# Neural-network predictions for real and hypothetical materials (not first-principles results)

ML-r²SCAN predicts that rhombohedral In₃Y₃Ba₆N₁₀ (R3̄m) has a static relative permittivity of 43.9.
ML-r2SCAN+U, with HSE06's ε∞ predicts that triclinic USmNaO₅ (P1̄) has a static relative permittivity of 13.8.